Crystal & Symmetry & Method & Remark & Result \\
\hline
amorphous Fe63Ca37 oxide & - & ML-r2SCAN+rVV10 & a learned potential made the glass & mass density (ρ) 4.25 g/cm3 \\
trigonal In3MgHSe4S & P3 & ML-r2SCAN meta-GGA & - & estimated electronic band gap 1.73 eV \\
Td-MoTe2/single-layer PdS2 contact & - & ML-r2SCAN+rVV10 & - & energy per unit area to separate the interface into unrelaxed slabs 0.28 J m-2 \\
P-doped Pd at 550 K & - & ML-r2SCAN meta-GGA & - & segregation free energy at grain boundaries (ΔF_seg) -1.31 eV \\
cubic MgLiSb & F-43m & ML-r2SCAN meta-GGA & without LO-TO splitting & highest optical phonon frequency at Γ 283 cm⁻¹ \\
tetragonal PdS(110)/zinc-blende AlSb(110) heterojunction & - & ML-r2SCAN+rVV10 with HSE06 band edges & - & valence band offset (film relative to the substrate) -0.54 eV \\
monoclinic FeSr2SiO6 & P2_1/c & ML-r2SCAN meta-GGA & - & formation energy -2.68 eV atom⁻¹ \\
tetragonal CoSn2(110) on top of trigonal SrSb2O6(10-11) & - & ML-r2SCAN+rVV10 with HSE06 band edges & this method failed a lab check & n-type Schottky barrier height 0.87 eV \\